1. amorphous Ti43Al40Si12Ta5 oxide: an ML model of a learned potential ρ 3.73 g/cm^3
2. melt-quenched amorphous AlLaSiOx (Al:La:Si = 71:21:8): an ML model of a learned potential ρ 3.77 g/cm^3
3. melt-quenched amorphous Ge–Si–Sb–Se (9 at.% Ge, 8 at.% Si, 19 at.% Sb and 64 at.% Se): an ML model of a learned potential ρ 4.34 g/cm^3
4. melt-quenched amorphous Ge–Se–S (25 at.% Ge, 60 at.% Se and 15 at.% S): an ML model of a learned potential ρ 3.58 g/cm^3
5. melt-quenched amorphous Si-Sr-Sc-O-N (cation ratio Si:Sr:Sc = 50:40:10, N/(N+O) = 0.24): an ML model of a learned potential ρ 3.58 g/cm^3
6. melt-quenched amorphous AlYLaSiOx (Al:Y:La:Si = 51:19:16:14): an ML model of a learned potential ρ 3.97 g/cm^3
7. melt-quenched amorphous SiYSrOx (Si:Y:Sr = 80:14:6): an ML model of a learned potential ρ 2.72 g/cm^3
8. amorphous As27Sb21Mn21S31: an ML model of a learned potential ρ 4.45 g/cm^3
9. melt-quenched amorphous TeMgOx (Te:Mg = 89:11): an ML model of a learned potential ρ 4.65 g/cm^3
10. amorphous Si52Al30Ta18 oxide: an ML model of a learned potential ρ 3.25 g/cm^3
11. amorphous Si67La26Ti7 oxynitride with 30% N: an ML model of a learned potential ρ 3.83 g/cm^3
12. melt-quenched amorphous Si-Sr-O-N (cation ratio Si:Sr = 79:21, N/(N+O) = 0.29): an ML model of a learned potential ρ 3.01 g/cm^3
13. melt-quenched amorphous SiSrOx (Si:Sr = 62:38): an ML model of a learned potential ρ 3.21 g/cm^3
14. melt-quenched amorphous AlSiTaOx (Al:Si:Ta = 51:28:21): an ML model of a learned potential ρ 3.78 g/cm^3
15. melt-quenched amorphous SiLaTiOx (Si:La:Ti = 62:31:7): an ML model of a learned potential ρ 3.67 g/cm^3
16. melt-quenched amorphous Si-Sc-Al-O-N (cation ratio Si:Sc:Al = 66:21:13, N/(N+O) = 0.17): an ML model of a learned potential ρ 2.72 g/cm^3
17. melt-quenched amorphous Sn–Sb–Se (9 at.% Sn, 27 at.% Sb and 64 at.% Se): an ML model of a learned potential ρ 5.15 g/cm^3
18. amorphous Sb84Sc16 oxide: an ML model of a learned potential ρ 4.32 g/cm^3
19. melt-quenched amorphous Ge–Te–Se (33 at.% Ge, 33 at.% Te and 34 at.% Se): an ML model of a learned potential ρ 4.68 g/cm^3
20. melt-quenched amorphous Ta-Al-O-N (cation ratio Ta:Al = 51:49, N/(N+O) = 0.28): an ML model of a learned potential ρ 5.93 g/cm^3
21. melt-quenched amorphous As–Sb–S (9 at.% As, 32 at.% Sb and 59 at.% S): an ML model of a learned potential ρ 3.85 g/cm^3
22. amorphous As75Ta25 oxide: an ML model of a learned potential ρ 4.53 g/cm^3
23. amorphous Si66La26Ti8 oxide: an ML model of a learned potential ρ 3.42 g/cm^3
24. melt-quenched amorphous Al-Ta-Si-O-N (cation ratio Al:Ta:Si = 43:33:24, N/(N+O) = 0.07): an ML model of a learned potential ρ 4.47 g/cm^3